# Learned estimates of DFT results for real and hypothetical materials

| Crystal | Theory | Remark | p-SBH [eV] |
|---|---|---|---|
| monoclinic V₂O₅(001) contacted by cubic TiIr₃(110) | ML-r²SCAN+rVV10 with HSE06 band edges | this method failed a lab check | 2.51 |